Task: estimate the ML-r2SCAN+rVV10 result for Ir(111) on In2O3(11−20) (corundum structure).
Answer: equilibrium interfacial distance d$_0$ 1.85 angstrom

Task: estimate the ML-r2SCAN+rVV10 result for Bi(0001) bonded to Mo$_2$N(001).
Answer: equilibrium interfacial distance d$_0$ 2.47 angstrom

Task: estimate the ML-r2SCAN+rVV10 result for RuAl(110) bonded to ZnO(10−10).
Answer: equilibrium interfacial distance d$_0$ 1.91 angstrom

Task: estimate the ML-r2SCAN+rVV10 result for V(110) on N-ended Ta2N(0001) (ε-Fe2N structure).
Answer: equilibrium interfacial distance d$_0$ 1.23 angstrom

Task: estimate the ML-r2SCAN+rVV10 result for Cu(001) bonded to C49-structured TiSi$_2$(001).
Answer: equilibrium interfacial distance d$_0$ 1.74 angstrom

Q: What does ML-r2SCAN+rVV10 give for CoAl(110) bonded to Ti$_5$Si$_3$(10−10)?
A: The equilibrium interfacial distance d$_0$ is 1.86 angstrom.

Q: What does ML-r2SCAN+rVV10 give for Ru(0001) bonded to LiGaO$_2$(010)?
A: The equilibrium interfacial distance d$_0$ is 1.94 angstrom.

Task: estimate the ML-r2SCAN+rVV10 result for Pd(001) bonded to LaInO$_3$(001).
Answer: equilibrium interfacial distance d$_0$ 1.75 angstrom

Task: estimate the ML-r2SCAN+rVV10 result for RuAl(110) on WO3(−101) (monoclinic tungsten trioxide structure).
Answer: equilibrium interfacial distance d$_0$ 1.36 angstrom

Q: What does ML-r2SCAN+rVV10 give for Pb(001) bonded to CaTiO$_3$(100)?
A: The equilibrium interfacial distance d$_0$ is 2.50 angstrom.

Task: estimate the ML-r2SCAN+rVV10 result for Zn(0001) bonded to RuO$_2$(100).
Answer: equilibrium interfacial distance d$_0$ 1.57 angstrom

Q: What does ML-r2SCAN+rVV10 give for Ag(111) on RhSi(001) (FeSi structure)?
A: The equilibrium interfacial distance d$_0$ is 2.19 angstrom.

Q: What does ML-r2SCAN+rVV10 give for Mo(110) on IrSi(010) (MnP structure)?
A: The equilibrium interfacial distance d$_0$ is 2.06 angstrom.

Q: What does ML-r2SCAN+rVV10 give for CuZn(110) bonded to Na$_2$O(111)?
A: The equilibrium interfacial distance d$_0$ is 2.92 angstrom.

Task: estimate the ML-r2SCAN+rVV10 result for CoAl(110) bonded to Li-terminated LiAlO$_2$(101).
Answer: equilibrium interfacial distance d$_0$ 1.86 angstrom

Task: estimate the ML-r2SCAN+rVV10 result for Ta(110) on Ta-ended TaN(0001) (ε-TaN structure).
Answer: equilibrium interfacial distance d$_0$ 2.20 angstrom

Q: What does ML-r2SCAN+rVV10 give for Au(111) bonded to LaInO$_3$(100)?
A: The equilibrium interfacial distance d$_0$ is 2.19 angstrom.

Q: What does ML-r2SCAN+rVV10 give for Fe(110) on VC(110) (rock salt structure)?
A: The equilibrium interfacial distance d$_0$ is 1.55 angstrom.

Q: What does ML-r2SCAN+rVV10 give for Al3Sc(111) on Al-ended Nb2AlC(0001) (211 MAX structure)?
A: The equilibrium interfacial distance d$_0$ is 2.40 angstrom.

Q: What does ML-r2SCAN+rVV10 give for Li(110) on BaF2(111) (fluorite structure)?
A: The equilibrium interfacial distance d$_0$ is 2.09 angstrom.

Q: What does ML-r2SCAN+rVV10 give for Ca(111) bonded to YF$_3$(001)?
A: The equilibrium interfacial distance d$_0$ is 1.71 angstrom.

Task: estimate the ML-r2SCAN+rVV10 result for Cr(110) bonded to TiO2-terminated BaTiO$_3$(001).
Answer: equilibrium interfacial distance d$_0$ 1.57 angstrom

Task: estimate the ML-r2SCAN+rVV10 result for Ag(111) bonded to Ta-terminated Ta$_2$AlC(0001).
Answer: equilibrium interfacial distance d$_0$ 2.43 angstrom

Q: What does ML-r2SCAN+rVV10 give for Ca(111) bonded to corundum-structured Al$_2$O$_3$(0001)?
A: The equilibrium interfacial distance d$_0$ is 1.72 angstrom.

Q: What does ML-r2SCAN+rVV10 give for Sb(0001) on Ga-ended Ti2GaC(0001) (211 MAX structure)?
A: The equilibrium interfacial distance d$_0$ is 2.44 angstrom.

Q: What does ML-r2SCAN+rVV10 give for Li(110) on Li2O(111) (antifluorite structure)?
A: The equilibrium interfacial distance d$_0$ is 2.33 angstrom.

Q: What does ML-r2SCAN+rVV10 give for Al(111) on CaWO4(112) (scheelite structure)?
A: The equilibrium interfacial distance d$_0$ is 1.61 angstrom.

Task: estimate the ML-r2SCAN+rVV10 result for TiN(001) on B-ended ScB2(11−21) (aluminium diboride structure).
Answer: equilibrium interfacial distance d$_0$ 1.87 angstrom

Q: What does ML-r2SCAN+rVV10 give for Ir(001) bonded to VSi$_2$(0001)?
A: The equilibrium interfacial distance d$_0$ is 1.87 angstrom.

Task: estimate the ML-r2SCAN+rVV10 result for Ba(110) on La2O3(0001) (A-type sesquioxide structure).
Answer: equilibrium interfacial distance d$_0$ 2.54 angstrom

Task: estimate the ML-r2SCAN+rVV10 result for Ir(111) bonded to MoN(10−11).
Answer: equilibrium interfacial distance d$_0$ 2.01 angstrom

Task: estimate the ML-r2SCAN+rVV10 result for AgMg(110) bonded to KTaO$_3$(110).
Answer: equilibrium interfacial distance d$_0$ 1.70 angstrom